# Properties predicted by machine learning for possibly hypothetical materials

According to ML-r²SCAN+U, trigonal Al3 Cu4 Fe1 O8 [P$\bar{3}$m1, #164] (remark: without LO-TO splitting) has an ω$_{max}$(Γ) of 801 cm^-1.
According to ML-r²SCAN, hexagonal F12 Gd2 O1 Rb2 Te3 [P6$_3$/m, #176] (remark: without LO-TO splitting) has an ω$_{max}$(Γ) of 665 cm^-1.